Calculated results with some random noise added

{"compound": "CuAu-type InGaAs2", "system": "Zn occupying one Ga site with an interstitial H atom as its nearest neighbour, an ordered alloy", "method": "approximate HSE06", "complex binding energy, Zn_Ga(-1) + H_i(+1) → Zn_Ga–H_i(0) [eV]": 0.81}
{"compound": "diamond cubic Si", "space_group": "Fd-3m", "system": "Zn atom occupying a Si site paired with an extra, interstitial Ni atom", "method": "approximate HSE06", "binding energy of the neutral pair [eV]": 0.93}
{"compound": "4H-SiC", "system": "O_C-O_C complex", "method": "approximate HSE06", "neutral-state association energy [eV]": 1.55}
{"compound": "cubic In2O3", "system": "Mg_In substitution next to a vacant indium site", "method": "approximate HSE06", "neutral-state association energy [eV]": 1.27}
{"compound": "cubic GaP", "system": "one Zn atom in place of a host Ga atom as a nearest neighbour of O occupying one P site", "method": "approximate HSE06", "binding energy for E_F pinned at the conduction band's bottom [eV]": -0.35}
{"compound": "ferroelectric orthorhombic HfO2", "system": "magnesium in place of one hafnium atom beside a F_O substitution", "method": "approximate HSE06", "remark": "the host may rearrange around Mg_Hf(0)", "neutral-state association energy [eV]": 5.12}
{"compound": "wurtzite GaN", "space_group": "P63mc", "system": "Mn replacing a Ga atom next to Zn replacing a Ga atom", "method": "approximate HSE06", "neutral-state association energy [eV]": 1.35}
{"compound": "zinc-blende GaAs", "system": "B substituting for Ga next to Mg in place of one Ga atom", "method": "approximate HSE06", "pair binding energy (B_Ga(0) + Mg_Ga(-1) → B_Ga–Mg_Ga(-1)) [eV]": -0.48}
{"compound": "zircon-type HfSiO4", "system": "complex of a vacant O site and a H_i interstitial", "method": "approximate HSE06", "binding energy with pair and constituents neutral [eV]": 2.18}
{"compound": "2H-AlN", "system": "Ti on the Al sublattice as a nearest neighbour of the C-on-N substitution", "method": "approximate HSE06", "binding energy (positive if they attract) (C_N(-1) + Ti_Al(+1) → C_N–Ti_Al(0)) [eV]": 0.88}
{"compound": "β-Si3N4", "space_group": "P63/m", "system": "complex of substitutional Al on the Si sublattice and a missing N atom", "method": "approximate HSE06", "binding energy (positive if they attract) (Fermi level at the conduction band's bottom) [eV]": -1.38}
{"compound": "wurtzite ZnO", "system": "Si_Zn-V_Zn complex", "method": "approximate HSE06", "binding energy with pair and constituents neutral [eV]": 5.36}
{"compound": "α-Al2O3", "system": "N on the O site paired with Y at an Al site", "method": "approximate HSE06", "remark": "N_O–Y_Al(+4) may not be converged; the host may rearrange around N_O–Y_Al(+4)", "fixed-charge binding energy for N_O(+3) + Y_Al(+1) → N_O–Y_Al(+4) [eV]": 0.95}
{"compound": "anatase TiO2", "system": "single Ti vacancy immediately neighbouring F occupying one O site", "method": "approximate HSE06", "remark": "the host may rearrange around F_O–v_Ti(+2); the host may rearrange around v_Ti(0)", "binding energy with the Fermi level at the host's own trapped hole's level [eV]": 0.69}
{"compound": "InGaZnO4", "space_group": "P2/m", "system": "complex of a F interstitial and interstitial H, an ordered alloy", "method": "approximate HSE06", "remark": "F_i can rearrange into a lower defect", "energy released by the reaction F_i(0) + H_i(+1) → F_i–H_i(+1) [eV]": 0.68}
{"compound": "zinc-blende AlAs", "system": "complex of the Si_Al substitutional defect and Te substituting for As at nearest-neighbour separation", "method": "approximate HSE06", "binding energy (Fermi level at the valence band's top) [eV]": -0.36}
{"compound": "zinc-blende GaSb", "space_group": "F-43m", "system": "Sb vacancy beside Si on the Sb site", "method": "approximate HSE06", "remark": "Si_Sb–v_Sb(-2) can rearrange into a lower defect; the host may rearrange around Si_Sb–v_Sb(-2); Si_Sb–v_Sb can rearrange into a lower defect; v_Sb(-1) can rearrange into a lower defect; v_Sb can rearrange into a lower defect", "binding energy (positive if they attract) (Si_Sb(-1) + v_Sb(-1) → Si_Sb–v_Sb(-2)) [eV]": 0.4}
{"compound": "2H-WS2", "space_group": "P63/mmc", "system": "vacant W site beside Ta replacing a W atom", "method": "approximate HSE06", "remark": "Ta_W–v_W(-3) may not be converged", "binding energy (attraction positive) for Ta_W(-1) + v_W(-2) → Ta_W–v_W(-3) [eV]": -0.9}
{"compound": "hexagonal La2O3", "space_group": "P-3m1", "system": "N at an O site next to Si on the La site", "method": "approximate HSE06", "binding energy associated with N_O(-1) + Si_La(-1) → N_O–Si_La(-2) [eV]": 0.55}
{"compound": "β-Ga2O3", "system": "extra H atom between lattice sites and Zr on the Ga sublattice side by side", "method": "approximate HSE06", "binding energy at E_F = the host's own trapped hole's level [eV]": -0.7}
{"compound": "Hf0.5Zr0.5O2 in hafnia's polar orthorhombic form, with Hf and Zr in alternate (001) planes", "system": "N_O-Y_Hf complex", "method": "approximate HSE06", "remark": "the host may rearrange around N_O–Y_Hf(+4); N_O–Y_Hf(+4) may not be converged; the host may rearrange around N_O(+5); N_O(+5) may not be converged", "binding energy (positive if they attract) (N_O(+5) + Y_Hf(-1) → N_O–Y_Hf(+4)) [eV]": 0.43}
{"compound": "diamond", "system": "boron substituting for carbon next to silicon on the carbon site", "method": "approximate HSE06", "reaction energy gain for B_C(-1) + Si_C(0) + h⁺ → B_C–Si_C(0) [eV]": 0.22}
{"compound": "orthorhombic Si2N2O", "system": "O_N-V_N complex", "method": "approximate HSE06", "remark": "v_N can rearrange into a lower defect", "pair binding energy at total charge +2 [eV]": -0.54}
{"compound": "zircon-type ZrSiO4", "system": "N_O-V_O pair", "method": "approximate HSE06", "association energy for N_O(-1) + v_O(-2) → N_O–v_O(-3) [eV]": -0.62}